Approximate values from a learned model:

| Formula | Symmetry | Functional | Remark | Predicted lowest direct bandgap [eV] |
|---|---|---|---|---|
| ZnCoClO6 | P312, No. 149 | ML-hybrid DFT (HSE06) | - | 3.88 |
| scandium bismuth telluride (ScBiTe3) | R-3m, No. 166 | ML-r2SCAN+U+rVV10 | - | 1.20 |
| potassium manganese aluminum sulfide (K3Mn2Al3S8) | R-3m, No. 166 | ML-r2SCAN+U | - | 2.36 |
| K3Ag(SeO4)2 | P-3m1, No. 164 | ML-hybrid DFT (HSE06) | - | 4.52 |
| ordered Cs10.5Rb1.5Tl4Ni7AgTe16 | P-1, No. 2 | ML-hybrid DFT (HSE06) | - | 1.34 |
| cobalt vanadium oxide (CoVO4) | P-421m, No. 113 | ML-r2SCAN+U | - | 0.94 |
| SrSc2TiO6 | R3 | ML-hybrid DFT (HSE06) | - | 5.08 |
| CsZn3SbS2 | Imm2, No. 44 | ML-DFT (r2SCAN) | - | 1.23 |
| Rb2HfSi2O7 | P21/m, No. 11 | ML-DFT (r2SCAN) | - | 5.43 |
| bismuth indium sulfide (BiInS3) | P21/m, No. 11 | ML-r2SCAN+rVV10 | - | 1.71 |
| Mg3Al2B4O12 | Pc, No. 7 | ML-DFT (r2SCAN) | - | 6.46 |
| BaTbAgTe3 | Cmcm | ML-hybrid DFT (HSE06) | 4f levels left out | 1.70 |
| Hf2TaSbP6O24 | I-4m2, No. 119 | ML-hybrid DFT (HSE06) | - | 4.74 |
| H27C19N17O10 | P2, No. 3 | ML-hybrid DFT (HSE06) | - | 3.64 |
| thulium yttrium telluride (TmYTe3) | R3m, No. 160 | ML-hybrid DFT (HSE06) | 4f levels left out | 2.41 |
| radium cadmium molybdenum oxide (Ra2CdMoO6) | Fm-3m, No. 225 | ML-hybrid DFT (HSE06) | - | 3.80 |
| CsLi2BrF2 | P21/m, No. 11 | ML-r2SCAN+rVV10 | - | 5.70 |
| Mn3ZnCu5As3O17 | Pna21 | ML-r2SCAN+U | - | 0.98 |
| BaPbPa2(VO4)4(V2O7) | P3, No. 143 | ML-hybrid DFT (HSE06) | - | 3.66 |
| RbSrCeO4 | I4mm | ML-DFT (r2SCAN) | - | 2.17 |
| ordered Cs0.25Rb0.25Na0.5I | P2/m, No. 10 | ML-hybrid DFT (HSE06) | - | 4.64 |
| Ba2Mg2As2O | I4/mmm, No. 139 | ML-hybrid DFT (HSE06) | - | 1.24 |
| CdNO3Cl | Pnma, No. 62 | ML-r2SCAN+rVV10 | - | 3.83 |
| YScAl2B4O12 | P21/c, No. 14 | ML-r2SCAN+U | - | 5.63 |